| compound | space group | method | birefringence at 589 nm |
|---|---|---|---|
| CaLa2ZrO6 | R-3 | ML-r²SCAN+U shifted to the HSE06 gap | 0.083 |
| Ra3BiRu2O9 | P63/m | ML-r²SCAN shifted to the HSE06 gap | 0.71 |
| Li2GeSeO6 | Pnn2 | ML-r²SCAN shifted to the HSE06 gap | 0.053 |
| KAu(N3)4 | C2/c | ML-r²SCAN shifted to the HSE06 gap | 0.96 |